| crystal | space group | system | method | result |
|---|---|---|---|---|
| Tl₂ZnGeS₄ | Pmn2₁ | - | ML-HSE06 with spin-orbit coupling where it matters, averaged at 300 K, over all directions | average hole effective mass (HSE06) 0.6 m_e |
| Zn₂Sn₂As₃P | C2 | - | ML-r2SCAN+rVV10, without spin-orbit coupling, averaged at 300 K, over all directions | avg. m_h* 0.3 m_e |
| NaIrAuBr₆F₃ | P-1 | - | ML-r²SCAN | m_h* 3 m_e |
| CsLiBe₂I₃Br₃ | P1 | - | ML-r2SCAN+rVV10 | m_h* 3 m_e |
| BaCaSbF | P4₂/m | - | ML-r2SCAN+rVV10 | m_h* 1.1 m_e |
| NaTlMnCl₄ | Imma | - | ML-r2SCAN+U | m_h* 2.3 m_e |
| BaNi(TiO₃)₂ | R-3m | - | ML-r2SCAN+U | m_h* 3.2 m_e |
| Cd3In3As2PSe3 | P-4 | - | ML-r²SCAN | m_h* 0.5 m_e |
| Rb₂Rh₂US₆ | C2/m | - | ML-r2SCAN, averaged at 300 K, over all directions | avg. m_h* 17 m_e |
| Pb₂Cu₃O₂(NbO₃)₂(SeO₃)₂ | Cmc2₁ | - | ML-r2SCAN+rVV10 | m_h* 8 m_e |
| Ca₃Bi₂O₆ | P1 | - | ML-r²SCAN | m_h* 2.6 m_e |
| CsAg₂GdF₆ | R3 | - | ML-r2SCAN+rVV10 | m_h* 9 m_e |
| CsRbRaTl₄Se₈ | Pc | - | ML-r2SCAN+rVV10 | m_h* 1.7 m_e |
| Na₂Fe(SeO₄)I₃ | P2₁/m | - | ML-r2SCAN+U | m_h* 2.0 m_e |
| BiIn₃S₆ | Pnma | - | ML-r2SCAN+rVV10 | m_h* 2.1 m_e |
| C10H6Cl4O2P2 | P21 | - | ML-r2SCAN+rVV10 | m_h* 7 m_e |
| Ag2MnV2O7 | P-421m | - | ML-r2SCAN+U | m_h* 8 m_e |
| Cs₂CuAs | Cmcm | - | ML-r2SCAN+rVV10 | m_h* 1.9 m_e |
| Ca₂Ti₆V₃P₃O₂₄ | P2₁/c | - | ML-r2SCAN+U | m_h* 22 m_e |
| Li₂KPbF₈ | Cmmm | - | ML-r²SCAN | m_h* 9 m_e |
| AlGe₂Te | P-3m1 | carriers: both | ML-HSE06 with spin-orbit coupling where it matters, averaged at 300 K, over all directions | average hole effective mass (HSE06) 0.28 m_e |
| Si₉H₁₆ClNO₅ | P-1 | - | ML-r2SCAN+rVV10 | m_h* 6 m_e |
| TiBr₄ | I-43m | - | ML-r2SCAN+rVV10 | m_h* 4 m_e |
| SrFe₂Cu₆Ni₃Se₄O₂₄ | P4₂ | - | ML-r2SCAN+U | m_h* 10 m_e |
| Ta4Mn3Sb2O21 | C2/m | - | ML-r²SCAN | m_h* 5 m_e |
| K2SrCoF6 | Pba2 | - | ML-r2SCAN+U | m_h* 41 m_e |
| Ba₃InGa₃Sb₃As₃ | P6₃22 | - | ML-r2SCAN+rVV10 | m_h* 0.4 m_e |
| B₁₂H₁₂Br₂CdN₄O₆ | Fdd2 | - | ML-r2SCAN+rVV10 | m_h* 5 m_e |
| TiGe₂O₆ | Cm | - | ML-r²SCAN | m_h* 5 m_e |
| Rb₂ZnPH | P2₁/m | - | ML-r2SCAN+rVV10 | m_h* 2.0 m_e |
| Ag₂CuMnF₈ | C2/m | - | ML-r2SCAN+U | m_h* 4 m_e |
| Nd₂Al₈O₁₅ | P2/c | - | ML-r²SCAN | m_h* 6 m_e |